Surrogate-model predictions for possibly hypothetical materials:

compound, symmetry, case, functional, remark, result
(201)-oriented Sr6Ag2Zn surface, Pnma, -, ML-r²SCAN, -, specific surface energy 0.5 J/m²
amorphous Ta42K37Al13Hf8 oxide, -, -, ML-r2SCAN+rVV10, a learned potential made the glass, energy of formation ΔEf -3.0 eV per atom
NbPt2 on InP(001), -, -, ML-r2SCAN with HSE06 band edges, this method failed a lab check, n-type barrier height 0.4 eV
(01-15)-oriented Nb3Fe7B2 surface, R-3m, -, ML-r²SCAN, -, specific surface energy 2.7 J/m²
(001)-oriented Na2SiP2 surface, Ibam, from the bulk band edges, ML-r²SCAN, -, VBM depth below vacuum 3.4 eV
Sr2RhTaO6, Fm-3m, -, ML-r²SCAN, -, shear elastic modulus 97 GPa
P, R-3m, dilute Zr solute, ML-r2SCAN+rVV10, -, enthalpy of solution from the pure element -1.0 eV
MgZn3Se4, P-43m, zinc self-interstitial, ML-r2SCAN with HSE06 band edges, further charges may be stable, ε(0/1+) − Ev 2.3 eV
zirconium(0001) deposited on rhombohedral molybdenum disulfide (0001), -, -, ML-r2SCAN+rVV10, this method failed a lab check, work of interfacial separation 2.2 J/m²
InP0.5625Sb0.4375/Al0.125Ga0.875As0.25Sb0.75 on GaSb(001), -, -, ML-HSE06 with spin–orbit coupling, this method failed a lab check, Ec(Al0.125Ga0.875As0.25Sb0.75) - Ec(InP0.5625Sb0.4375) 0.2 eV
scandium arsenide/O-terminated diamond(110) metal-semiconductor junction, -, -, ML-r²SCAN, -, interface energy per unit area -2.3 J/m²
single-layer bismuth selenide on a gold(100) electrode, -, -, ML-r2SCAN+rVV10, -, rigid work of separation 0.8 J/m²